Surrogate-model predictions

Calculations on Nb₂GaC(0001) on YCu₅(112̄1) with surrogate r²SCAN+rVV10 yield a work of separation of 3.74 J/m². With surrogate r²SCAN+rVV10, we obtain for Nb(110) on CaGa₂As₂(112̄0) (remark: this method failed a lab check: work of separation) a work of separation of 2.5 J/m². Calculations on LaGa₂(101̄2) on Cu(110) with surrogate r²SCAN+rVV10 yield a work of separation of 2.53 J/m². With surrogate r²SCAN+rVV10, we obtain for TaSe₃(001) on PtSb(101̄1) a work of separation of 1.01 J/m².